{"compound": "Ba12Cd2ZrAs8Se4(1 0 0)", "space_group": "P2", "method": "an ML model of the study of adsorption in HSE06+D4 (starting from r2SCAN+rVV10's structures)", "adsorption energy of S by HSE06+D4 [eV]": -1.25}
{"compound": "ZnAl2S4", "space_group": "P-42m", "method": "ML-DFT-HSE06", "electronic permittivity": 4.70}
{"compound": "Ba2TiSi4GeO14", "space_group": "P213", "method": "ML-DFT-r2SCAN", "electronic permittivity": 3.15}
{"compound": "Y2BiC2O7F3", "space_group": "Cc", "system": "(100) surface, from the bulk band edges", "method": "ML-DFT-r2SCAN", "ionization energy [eV]": 7.45}
{"compound": "Sc2AgGe3", "space_group": "Pmm2", "method": "ML-DFT-r2SCAN", "bulk modulus [GPa]": 88}
{"compound": "K6Te2Se", "space_group": "I4/mmm", "method": "ML-r2SCAN+rVV10", "predicted band gap [eV]": 2.34}
{"compound": "Mn3Zn(1 1 1)", "space_group": "Pm-3m", "method": "ML-RPBE", "adsorption energy of N by RPBE [eV]": -0.92}
{"compound": "Sr5SnSe6", "space_group": "C2/m", "method": "ML-HSEsol", "remark": "without LO-TO splitting", "highest zone-center phonon [cm⁻¹]": 166}